Approximate values from a learned model for real and hypothetical materials (not simulated directly):

## monoclinic BiSb₈As₇Se₂₁S₃ (P2, no. 3)
ML-DD-r2SCANH with spin-orbit coupling results
excess of the least direct gap over the band gap by DD-r2SCANH: 0.083 eV